Approximate values from a learned model for known or invented materials (not calculations):

[ML-DFT-HSE06] HgZnGe2Sb4 [I-4]: predicted band gap = 0.06 eV
[ML-DFT-HSE06] BaMg₂FeH₈ [P4₂/mmc]: predicted band gap = 3.25 eV
[ML-DFT-HSE06] Li₂Ni₂Si₂O₇ [C2/m]: predicted band gap = 5.26 eV
[ML-DFT-HSE06] CsLiPdF₆ [P312]: predicted band gap = 4.60 eV